Machine-learning estimates, not calculations

TaN(10-10) [P-62m] on antifluorite K2S(110) by estimated r2SCAN+rVV10 (remark: this method failed a lab check: work of separation) => work of interfacial separation 1.81 J m-2